Surrogate-model predictions for materials that may not exist (not first-principles results):

[ML-r²SCAN] ordered Mg0.4Hg0.2Zn0.4Te in I-4m2: clamped-ion permittivity ε_∞ computed with the r2SCAN functional = 7.21
[ML-r²SCAN] TaThB3 in Cmcm: compression modulus = 209 GPa
[ML-r2SCAN+rVV10] CaF2-type NiSi2(111) on hexagonal NiSb(10-10), fit 4 (remark: this method failed a lab check): W_sep = 1.43 J m-2
[ML-r2SCAN and r2SCAN+rVV10] BaSnOTe in Pnma: static dielectric constant ε_0 = 28.1
[ML-r²SCAN] Be3Ir/SiO2 (remark: a learned potential made the glass; this method failed a lab check): effective metal work function = 3.86 eV
[ML-HSE] CsFrBeBr4 in P21/m: predicted VBM–CBM gap = 5.61 eV
[ML-r²SCAN] Sr3WB7 in Cmcm, (100) surface: work function = 2.87 eV
[ML-r2SCAN+rVV10] tetragonal PbTiO3(100) on rhombohedral KErS2(0001), fit 2 (remark: this method failed a lab check): W_sep = 0.54 J m-2
[ML-r2SCAN with HSE06 band edges] ScPd on top of GaAs(100) (remark: this method failed a lab check): Schottky barrier Φ_n = 0.36 eV
[ML-DD-r2SCANH] C9H27Ge4 in R-3: predicted VBM–CBM gap = 7.13 eV
[ML-r²SCAN] amorphous S49Se31P20 (remark: a learned potential made the glass): static dielectric constant ε_0 = 6.87
[ML-r²SCAN] Ti3IrO(031) in Imma: work function = 3.81 eV
[ML-r²SCAN] La18Mg7Zn2 in R3m: shear elastic modulus = 15.2 GPa
[ML-r²SCAN] amorphous Ge0.65Ti0.35O0.55N0.97 (remark: a learned potential made the glass): static dielectric constant ε_0 = 16.8
[ML-HSE] Ba4SiP4 in P-43n, P-on-Ba antisite defect (PBa) (remark: further charges may be stable): trap level E_t − E_v (0/1-) = 0.99 eV
[ML-r2SCAN with HSE06 band edges] topaz-type Al2GeO4F2, Sn-for-Ge substitution (SnGe) (remark: further charges may be stable): trap level E_t − E_v (0/1-) = 5.89 eV
[ML-r2SCAN and r2SCAN+rVV10] Ca3AsCl3 in Pm-3m: static dielectric constant ε_0 = 9.4
[ML-r2SCAN with hybrid band edges] amorphous Ta2Zn2O7 on 4H-SiC (remark: a learned potential made the glass; this method failed a lab check): CBO (Ta2Zn2O7 − 4H-SiC) = 0.30 eV
[ML-r²SCAN] Sr2Li3USe6 in C2/m: conduction-band effective mass = 7.7 m₀
[ML-r²SCAN] CoNi5Cu2 in I4/mmm: formation energy = 0.03 eV/atom
[ML-HSE06 with spin–orbit coupling] Al0.5625Ga0.4375N/In0.25Al0.75N on GaN(0001) (remark: this method failed a lab check): VBO (Al0.5625Ga0.4375N − In0.25Al0.75N) = -0.18 eV
[ML-r2SCAN+rVV10 with HSE06 band edges] P-6m2 MoC(10-10) on I4/mmm Sr2TiO4(001) (remark: this method failed a lab check): Schottky barrier Φ_n = 2.52 eV
[ML-r²SCAN] CaMg2In in Pmmn (remark: without LO-TO splitting): highest-frequency Γ mode without LO–TO splitting = 252 cm⁻¹
[ML-r2SCAN+rVV10 with HSE06 band edges] film of Ca(001) on Sr-terminated SrHfO3(101): Schottky barrier Φ_n = 1.11 eV
[ML-r2SCAN with HSE06 band edges] SiC in P63mc, Si vacancy defect (VSi), in the growth that favours it most (remark: further charges may be stable): defect formation energy with E_F halfway between the VBM and CBM = 6.12 eV
[ML-HSE06 with spin–orbit coupling] In0.3125Ga0.6875P/Al0.8125Ga0.1875P heterostructure, pseudomorphic on InP(110) (remark: this method failed a lab check): VBO (In0.3125Ga0.6875P − Al0.8125Ga0.1875P) = 0.32 eV
[ML-r²SCAN] VPt on β-Ga2O3(001): interface energy E_int = 0.59 J m-2
[ML-HSE] InGa3S3As in Pmn21: formation energy = -0.59 eV/atom
[ML-r2SCAN+rVV10] bilayer RbF(H2O)2 (remark: this method failed a lab check): work of separation W_sep = 0.551 J m-2
[ML-r²SCAN] Ti6AuC4(100) in Cmcm: work function = 3.73 eV
[ML-HSE] Cs2Na5Si4GeAs9 in C2/c: predicted VBM–CBM gap = 1.49 eV
[ML-r2SCAN+rVV10] single-layer PtTe2 in contact with Nb(110): rigid work of separation = 2.02 J m-2